Formula	Symmetry	System	Theory	Remark	Result
SnO2 (100) [P42/mnm] on top of Ba3V2O8 (01-12) [R-3m]	-	-	ML-r²SCAN+rVV10 with HSE06 band edges	-	valence offset (film less substrate) -0.6 eV
RbSc3ReRuSn(001) surface	I4/mmm	-	ML-r2SCAN	-	work function 1.6 eV
La7HfNi7Ir21Pt7(02-21) surface	R-3m	-	ML-r2SCAN	-	surface energy 2.1 J/m²
Ni0.62Si0.29Nb0.09 metallic glass	-	-	ML-r2SCAN	a learned potential made the glass; the modulus is about 15% above a fully relaxed glass's	Young's modulus 146 GPa
La2S3	Pnma	at 300 K	ML-r2SCAN	-	isotopically pure lattice thermal conductivity 2.6 W/(m K)
single-layer GaSe supported on As (01-12)	-	-	ML-r²SCAN+rVV10	-	unrelaxed work of separation 0.3 J/m²
ZnCN2 (110) [I-42d] on a ZnS (110) [F-43m] substrate	-	-	ML-r²SCAN+rVV10	this method failed a lab check	work of separation 0.5 J/m²
Sn on H-terminated diamond(001)	-	-	ML-r2SCAN	-	interface energy 0.7 J/m²
Tb2Pt2Pb	P4/mbm	-	ML-r2SCAN	-	energy of formation -1.2 eV per atom
a-W0.56Ca0.44Ox	-	-	ML-r²SCAN+rVV10	a learned potential made the glass	density 5.2 g/cm³
Bi4Te5O	Cm	-	ML-r2SCAN	-	electronic permittivity 19
Ba3Sc4O9	R3	-	ML-HSE06	-	electronic permittivity 4.0